# Learned estimates of DFT results for known or invented materials

At the ML-r2SCAN+rVV10 level, amorphous Ga71Sr15Hf14 oxide (remark: a learned potential made the glass) shows a Young's modulus of 101 GPa.
At the ML-r2SCAN+rVV10 level, amorphous B66La19Ba10Y5 oxide (remark: a learned potential made the glass) shows a Young's modulus of 58 GPa.
According to ML-r2SCAN+rVV10, amorphous Nb69Zr20Ge11 oxide (remark: a learned potential made the glass) has a Young's modulus of 76 GPa.
According to ML-r2SCAN+rVV10, a-Hf0.55Sr0.25Zr0.2O1.75 (remark: a learned potential made the glass) has a Young's modulus of 111 GPa.
According to ML-r²SCAN, amorphous Zr0.59Y0.41 alloy (remark: a learned potential made the glass; the modulus is about 15% above a fully relaxed glass's) has a Young's modulus of 50 GPa.
At the ML-r2SCAN+rVV10 level, amorphous Hf96Al4 oxide (remark: a learned potential made the glass) shows a Young's modulus of 153 GPa.
At the ML-r2SCAN+rVV10 level, amorphous Co51Al32Hf17 oxide (remark: a learned potential made the glass) shows a Young's modulus of 131 GPa.
At the ML-r2SCAN+rVV10 level, amorphous Si76Hf24 oxynitride with 27% N (remark: a learned potential made the glass) shows a Young's modulus of 112 GPa.
According to ML-r2SCAN+rVV10, amorphous Co95Zr5 oxide (remark: a learned potential made the glass) has a Young's modulus of 113 GPa.
At the ML-r2SCAN+rVV10 level, amorphous Co58Zr42 oxide (remark: a learned potential made the glass) shows a Young's modulus of 120 GPa.
At the ML-r2SCAN+rVV10 level, amorphous Ta87Ti13 oxide (remark: a learned potential made the glass) shows a Young's modulus of 94 GPa.
According to ML-r2SCAN+rVV10, a-Zr0.78Zn0.22O1.78 (remark: a learned potential made the glass) has a Young's modulus of 132 GPa.
According to ML-r²SCAN, amorphous Ca0.46Mg0.46Cu0.08 alloy (remark: a learned potential made the glass; the modulus is about 15% above a fully relaxed glass's) has a Young's modulus of 24 GPa.
According to ML-r2SCAN+rVV10, a-Sr0.61Pb0.06S0.33 (remark: a learned potential made the glass) has a Young's modulus of 31 GPa.
According to ML-r2SCAN+rVV10, a-Nb0.16Te0.84 (remark: a learned potential made the glass) has a Young's modulus of 22 GPa.
According to ML-r2SCAN+rVV10, amorphous C85H8Si7 at 2.128 g/cm³ (remark: a learned potential made the glass) has a Young's modulus of 210 GPa.
At the ML-r2SCAN+rVV10 level, a-B0.49Na0.23Si0.15Ge0.13O1.41 (remark: a learned potential made the glass) shows a Young's modulus of 39 GPa.
According to ML-r2SCAN+rVV10, a-Sn0.18Ge0.41Te0.2Se0.21 (remark: a learned potential made the glass) has a Young's modulus of 35 GPa.
At the ML-r2SCAN+rVV10 level, a-Ga0.35Si0.24Zr0.24In0.17O1.74 (remark: a learned potential made the glass) shows a Young's modulus of 101 GPa.
At the ML-r2SCAN+rVV10 level, amorphous Si0.9Ta0.1Ox (remark: a learned potential made the glass) shows a Young's modulus of 67 GPa.
According to ML-r2SCAN+rVV10, amorphous silicon bismuth oxynitride (Bi/(Si+Bi) = 0.37, N/(N+O) = 0.25) (remark: a learned potential made the glass) has a Young's modulus of 79 GPa.
According to ML-r2SCAN+rVV10, amorphous aluminum hafnium silicon oxynitride (Hf/(Al+Hf+Si) = 0.43, Si/(Al+Hf+Si) = 0.11, N/(N+O) = 0.58) (remark: a learned potential made the glass) has a Young's modulus of 175 GPa.
According to ML-r2SCAN+rVV10, a-Zr0.75Si0.25O2 (remark: a learned potential made the glass) has a Young's modulus of 118 GPa.
According to ML-r²SCAN, amorphous Fe0.49Zr0.12B0.1P0.29 alloy (remark: a learned potential made the glass; the modulus is about 15% above a fully relaxed glass's) has a Young's modulus of 150 GPa.